- ZrNi2Ga on H-terminated diamond(111): ML-r2SCAN with HSE06 band edges (remark: this method failed a lab check) electron barrier 4.6 eV
- NbS on Ge(001): ML-r2SCAN with HSE06 band edges (remark: this method failed a lab check) electron barrier 0.5 eV
- HfSi2 on SiGe(110): ML-r2SCAN with HSE06 band edges (remark: this method failed a lab check) electron barrier 0.7 eV
- NiSb2 on AlGaAs2(001): ML-r2SCAN with HSE06 band edges (remark: this method failed a lab check) electron barrier 1.1 eV